Machine-learning estimates, not calculations

Calculations on the ZrO2 (111) [Fm-3m]/HfO2 (001) [P42/nmc] interface with ML-estimated r2SCAN+rVV10 yield a work of separation of 1.42 J/m².